Estimated by a model fitted to DFT

## Pm-3n Nb3Sn(110) on R-3m B6P(10-11)
estimated r2SCAN+rVV10 results
remark: this method failed a lab check: work of separation
work of separation W_sep: 5.68 J/m^2

## Pd3Sn (100) (Pm-3m)/Hf3AlN (001) (Cmcm) stack
estimated r2SCAN+rVV10 results
work of separation W_sep: 4.59 J/m^2

## AuSn4 (010) (Ccce)/V3B4 (001) (Immm) stack
estimated r2SCAN+rVV10 results
work of separation W_sep: 3.1 J/m^2

## LaZn (110) (Pm-3m)/ZrSe3 (001) (P21/m) stack
estimated r2SCAN+rVV10 results
remark: this method failed a lab check: work of separation
work of separation W_sep: 2.03 J/m^2

## TaN (10-11) (P-62m)/CrB (111) (Cmcm) stack
estimated r2SCAN+rVV10 results
work of separation W_sep: 3.48 J/m^2

## BeSe (100) (F-43m)/ZrO2 (100) (Pca21) stack
estimated r2SCAN+rVV10 results
work of separation W_sep: 1.8 J/m^2

## MoP (0001) (P-6m2)/Ge4As2Te7 (0001) (R-3m) stack
estimated r2SCAN+rVV10 results
remark: this method failed a lab check: work of separation
work of separation W_sep: 2.24 J/m^2

## Cr (111) (Im-3m)/NbTe4 (100) (P4/mcc) stack
estimated r2SCAN+rVV10 results
work of separation W_sep: 2.17 J/m^2

## KH (100) (Fm-3m)/Sr3P2O8 (0001) (R-3m) stack
estimated r2SCAN+rVV10 results
work of separation W_sep: 0.46 J/m^2

## Sc3InN (100) (Pm-3m)/FeSi (100) (P213) stack
estimated r2SCAN+rVV10 results
remark: this method failed a lab check: work of separation
work of separation W_sep: 4.25 J/m^2

## Sc(0001) on KBr(001) (rock salt structure)
estimated r2SCAN+rVV10 results
remark: this method failed a lab check: a work of adhesion's change between two substrates
work of separation W_sep: 0.53 J/m^2

## Mo3Si (100) (Pm-3n)/TaNi2 (001) (I4/mmm) stack
estimated r2SCAN+rVV10 results
work of separation W_sep: 4.92 J/m^2

## ZrB2 (11-20) (P6/mmm)/Ca (100) (Fm-3m) stack
estimated r2SCAN+rVV10 results
work of separation W_sep: 2.35 J/m^2

## TaS2 (0001) (P63/mmc)/ZnGeO3 (0001) (R-3) stack
estimated r2SCAN+rVV10 results
remark: this method failed a lab check: work of separation
work of separation W_sep: 0.52 J/m^2

## P63/mmc MnSb(10-10) on Pm-3m ZrRh3(110)
estimated r2SCAN+rVV10 results
work of separation W_sep: 3.41 J/m^2

## Cu (110) (Fm-3m)/CaIr2P2 (10-10) (P3221) stack
estimated r2SCAN+rVV10 results
remark: this method failed a lab check: work of separation
work of separation W_sep: 2.12 J/m^2

## Fd-3m Bi2Ir2O7(100) on Cmcm ZrSi2(001)
estimated r2SCAN+rVV10 results
work of separation W_sep: 2.88 J/m^2

## Pd (111) on Ta-terminated Ta2N (0001) (ε-Fe2N type)
estimated r2SCAN+rVV10 results
remark: this method has passed no lab check, and failed one on pairs that react
work of separation W_sep: 5.62 J/m^2

## P6/mmm BaAg5(10-10) on P-3m1 PtTe2(0001)
estimated r2SCAN+rVV10 results
work of separation W_sep: 1.13 J/m^2

## Pnma Pd3B(001) on P4/mmm TaRu(101)
estimated r2SCAN+rVV10 results
work of separation W_sep: 4.29 J/m^2

## Co2MnSi (211) (Fm-3m)/TbMg (100) (Pm-3m) stack
estimated r2SCAN+rVV10 results
work of separation W_sep: 3.32 J/m^2

## V2AlC (0001) (P63/mmc)/TiRu (110) (Pm-3m) stack
estimated r2SCAN+rVV10 results
work of separation W_sep: 5.54 J/m^2

## Hf (0001) (P63/mmc)/LiZn (111) (Fd-3m) stack
estimated r2SCAN+rVV10 results
work of separation W_sep: 2.01 J/m^2

## K3AuO (110) (Pm-3m)/Ag2BaSnSe4 (001) (I222) stack
estimated r2SCAN+rVV10 results
work of separation W_sep: 0.37 J/m^2